Estimates, from a fitted model

# ML-estimated band gap [eV]; ML-estimated highest Raman-active frequency [cm^-1]; ML-estimated static dielectric constant
Li0.1Mg1.03Ge0.97Ga0.9N3 | 3.8 811 9.6
AgGa0.9Sc0.1O2 | 2.7 689 11.5
Zn0.98Fe0.02Al2O4 | 5.3 762 8.3
SmAlSb2O8 | 3.8 847 13.2
Ba2As1.33Sb0.67S5 | 1.9 408 16.7
Ba2Tl3AgS5 | 1.6 312 22.5
K0.7In0.8Sn0.3Se2 | 2.1 255 10.9
Au1.75Tl0.25Se | 1.0 235 16.6
Li8SeC6O4 | 3.4 1660 6.7
GaRbTe3Zn | 1.6 230 9.6
Sr3Ga4S9 | 3.6 407 10.3
Li2MgCl4 | 8.1 364 7.3
YbPrS3 | 1.7 318 19.7
EuCdNdSe4 | 1.7 215 14.5
Cs0.1Rb0.9HgSbSe3 | 1.7 241 17.1
CoHgSCl | 1.9 411 12.4